Estimated by a model fitted to DFT

Compound  Method  Remark  Work of separation [J/m²]
V8N(110)/KZnF3(110) interface  surrogate r²SCAN+rVV10  this method failed a lab check: work of separation  1.84
Cu3Au(111) on ZnGa2O4(001) (spinel structure)  surrogate r²SCAN+rVV10  this method failed a lab check: a work of adhesion's change between two substrates  1.16
Fm-3m Co(100) on Cmcm SrSn(010)  surrogate r²SCAN+rVV10  -  1.66
Re(0001)/Ta3N5(001) interface  surrogate r²SCAN+rVV10  this method failed a lab check: work of separation  2.9